Task: estimate the ML-r2SCAN with HSE06 band edges result for sulfur-site indium (In_S) in AlIrS (space group P21/c) (remark: further charges may be stable).
Answer: (0/-1) CTL above the VBM 0.24 eV

Q: What does ML-DD-RSH-CAM give for Mg on La's site in LaY7O12 (space group C2/c) (remark: further charges may be stable)?
A: The (0/-1) CTL above the VBM is 2.09 eV.

Q: What does ML-r2SCAN with HSE06 band edges give for silicon-site gallium (Ga_Si) in AlMnSi (space group I4mm) (remark: further charges may be stable)?
A: The (0/-1) CTL above the VBM is 0.02 eV.

Q: What does ML-r2SCAN+rVV10 with HSE06 band edges give for praseodymium-site hafnium (Hf_Pr) in NaPrTe2 (space group Fd-3m) (remark: further charges may be stable; 4f levels left out)?
A: The (0/-1) CTL above the VBM is 1.88 eV.

Q: What does ML-r2SCAN with HSE06 band edges give for titanium-site aluminum (Al_Ti) in GeO8Ti3 (space group C222) (remark: further charges may be stable)?
A: The (0/-1) CTL above the VBM is 0.91 eV.

Q: What does ML-DD-RSH-CAM give for calcium on the lanthanum site (Ca_La) in Ca2LaO6Ta (space group P1) (remark: further charges may be stable)?
A: The (0/-1) CTL above the VBM is 1.84 eV.

Q: What does ML-r2SCAN+rVV10 with HSE06 band edges give for N on O's site in C16H12K2O6 (space group P21/c) (remark: further charges may be stable)?
A: The (0/-1) CTL above the VBM is 2.77 eV.

Q: What does ML-r2SCAN+rVV10 with HSE06 band edges give for selenium-site nitrogen (N_Se) in Ag2CdSe2SiTe2 (space group C2) (remark: further charges may be stable)?
A: The (0/-1) CTL above the VBM is 0.08 eV.

Task: estimate the ML-r2SCAN+rVV10 with HSE06 band edges result for the strontium vacancy (V_Sr) in Pb3S4Sr (space group R-3m) (remark: further charges may be stable).
Answer: (0/-1) CTL above the VBM 0.00 eV

Task: estimate the ML-r2SCAN with HSE06 band edges result for F vacancy in Cs3AmF7 (space group Cm) (remark: further charges may be stable).
Answer: (0/-1) CTL above the VBM 4.01 eV

Task: estimate the ML-DFT-HSE06 result for lanthanum-site titanium (Ti_La) in La4O7Si2Te3 (space group I41/amd) (remark: further charges may be stable).
Answer: (0/-1) CTL above the VBM 1.48 eV

Task: estimate the ML-r2SCAN with HSE06 band edges result for mercury-site lithium (Li_Hg) in ordered Mg0.5Hg0.5Sb (space group P21/c) (remark: further charges may be stable).
Answer: (0/-1) CTL above the VBM 0.00 eV